Neural-network predictions for known or invented materials.

CsCuO2 (#166)
functional: ML-r2SCANh
total (electronic + ionic) dielectric constant: 7.0

W5Mo2V4C5 (#10)
functional: ML-r2SCAN meta-GGA
Drude plasma frequency: 4.57 eV

LaSc0.75Y0.25O3/PbTiO3 on AgTaO3(001)
functional: an ML model of a dielectric-dependent hybrid + SOC
remark: this method failed a lab check
electron barrier from LaSc0.75Y0.25O3 into PbTiO3: -2.91 eV

RuY2O5 (#84), neutral missing oxygen atom (v_{O}), O-rich limit
functional: ML-r2SCAN+U
E_form: 3.55 eV